Rough figures, taken from calculations and perturbed at random.

Result for vacancy-mediated zinc diffusion on the aluminum sublattice in aluminum nitride (AlN) (charge state -4) (remark: The guest and the vacancy have formal charges of one sign, so they may repel, and be kept together only by the definition), approximate DFT (r2SCAN) level, (0 0 1) in-plane migration barrier: about 2.41 eV.
The approximate hybrid DFT (HSE06) data give the ΔEm for 3D migration for Cu_i migration in 4H-silicon carbide (charge state +1) as about 1.8 eV.
According to approximate hybrid DFT (HSE06), the ΔEm for 3D migration for vacancy-mediated calcium diffusion on the aluminum sublattice in aluminum arsenide (AlAs) (charge state -4) (remark: The guest and the vacancy have formal charges of one sign, so they may repel, and be kept together only by the definition; In r2SCAN a form with the empty site further from the guest, or the host further rearranged, lies up to 0.1 eV below the lowest compact form; The r2SCAN search in 216 sites also met a path whose top is at only about 1.5 eV) equals about 2.11 eV.
With approximate hybrid DFT (HSE06), the ΔEm for 3D migration for Pd_i migration in zinc-blende ZnS (charge state 0) is about 0.36 eV.
The entry for Sb_i migration in zinc-blende boron nitride (charge state -1) records the approximate DFT (r2SCAN) ΔEm for 3D migration as about 6.13 eV.
For P migration by the interstitial mechanism in GaN (P63mc, wurtzite, charge -1) (remark: In r2SCAN a form with the displaced host atom further from the guest, or the host further rearranged, lies up to 0.5 eV below the lowest compact form), the (0 0 1) in-plane migration barrier expected from approximate hybrid DFT (HSE06) is about 1.3 eV.
At the approximate DFT (r2SCAN) level, the ΔEm for 3D migration for vacancy-mediated indium diffusion on the titanium sublattice in rutile titanium dioxide (charge state -5) (remark: The guest and the vacancy have formal charges of one sign, so they may repel, and be kept together only by the definition) is 1.96 eV.
The approximate hybrid DFT (HSE06) prediction for the ΔEm ([0 1 0] direction) of Cu_i migration in θ-alumina (charge state +1) is 0.19 eV.
